Estimates for ideal, clean interfaces

When P6/mmm LaCu2(0001) on C2/m NbTe2(20-1) is calculated with ML-predicted r2SCAN+rVV10, the work of separation is 1.67 J/m². We ran ML-predicted r2SCAN+rVV10 on Fd-3m HfMo2(110) on P21/c Ba2TiO4(10-1) (remark: this method failed a lab check: work of separation) and found that its work of separation is 2.04 J/m². We ran ML-predicted r2SCAN+rVV10 on the trigonal HfS<sub>2</sub>(0001)/orthorhombic La<sub>4</sub>O<sub>4</sub>Se<sub>3</sub>(110) interface and found that its work of separation is 0.46 J/m². We ran ML-predicted r2SCAN+rVV10 on the cubic VN(100)/cubic RbAu(110) interface (remark: this method failed a lab check: work of separation) and found that its work of separation is 0.72 J/m². We ran ML-predicted r2SCAN+rVV10 on the cubic ScAs(100)/tetragonal TiH<sub>2</sub>(101) interface and found that its work of separation is 1.36 J/m². When the η′-Cu<sub>6</sub>Sn<sub>5</sub>(100)/cubic YbHg(110) interface is calculated with ML-predicted r2SCAN+rVV10, the work of separation is 2.03 J/m². We ran ML-predicted r2SCAN+rVV10 on the tetragonal ZrH<sub>2</sub>(101)/hexagonal BeO(10-10) interface (remark: this method failed a lab check: work of separation) and found that its work of separation is 0.89 J/m². When the L12 Ni<sub>3</sub>Si(100)/monoclinic NbSb<sub>2</sub>(10-1) interface is calculated with ML-predicted r2SCAN+rVV10, the work of separation is 2.73 J/m².